Rough figures, taken from calculations and perturbed at random

zinc-blende SiGe [F-43m], vacancy–vacancy defect pair (V_Si–V_Si), ordered alloy structure by approximate HSE06 (remark: v_Si–v_Si(-2) can rearrange into a lower defect; v_Si–v_Si can rearrange into a lower defect) → binding energy (positive if they attract) (Fermi level at the conduction band's bottom) -0.29 eV
aluminum nitride (AlN), carbon–carbon defect pair (C_N–C_N) by approximate HSE06 (remark: C_N–C_N(+4) may not be converged; C_N(+5) may not be converged) → binding energy (positive if they attract) (Fermi level at the valence band's top) 2.02 eV
gallium(III) nitride (GaN), oxygen–phosphorus defect pair (O_N–P_N) by approximate HSE06 → binding energy (positive if they attract) (O_N(+1) + P_N(0) → O_N–P_N(+1)) -0.38 eV
4H-SiC [P63mc], N on C's site next to a vacancy of Si by approximate HSE06 (remark: N_C–v_Si can rearrange into a lower defect; v_Si can rearrange into a lower defect) → binding energy (positive if they attract) (N_C(+1) + v_Si(0) → N_C–v_Si(+1)) 0.37 eV
2H-WS2 [P63/mmc], C on S's site next to interstitial H by approximate HSE06 → binding energy (positive if they attract) (Fermi level at mid-gap) 3.94 eV
beta-silicon nitride, oxygen–oxygen defect pair (O_N–O_i) by approximate HSE06 (remark: the host may rearrange around O_N(-1); the host may rearrange around O_i(-2)) → binding energy (positive if they attract) (O_N(-1) + O_i(-2) → O_N–O_i(-3)) 0.21 eV
diamond cubic Si [Fd-3m], Ga on Si's site next to Pt on Si's site by approximate HSE06 → binding energy (positive if they attract) (between neutral defects) 1.29 eV
alpha-aluminium oxide, gallium–zirconium defect pair (Ga_Al–Zr_Al) by approximate HSE06 → binding energy (positive if they attract) (Fermi level at mid-gap) 0.16 eV